# Output of a DFT surrogate for known or invented materials (not first-principles results)

ML-r2SCAN+U predicts that NaBO2 (I-42d) has a density of 3.22 g/cm³.
ML-r²SCAN predicts that Nb2Cr3Fe3Ir8 (R-3m) has a rms Fermi velocity of 2.60 ×10⁵ m/s.
ML-r2SCAN+rVV10 gives Rb2K5O2Cl3 (I4/mmm) an electron mass (along c) of 0.50 m_e.
ML-r²SCAN gives AgHfO(AsO4) (C2/c) (calculated at 300 K) an isochoric heat capacity of 2.30 MJ/(m³ K).
ML-r²SCAN gives Ta3Ni (I4_1/a) a vibrational free energy (298 K) of -32 meV/atom.
ML-r²SCAN gives Rh5S2 (C2/c) a reflectance (450 nm) of 58.2 %.
ML-r²SCAN predicts that In4Zn (C2/m) has a lowest plasma frequency of 8.35 eV.
ML-r²SCAN gives Rh2SiAl (P4/mmm) a reflectance (633 nm) of 44.4 %.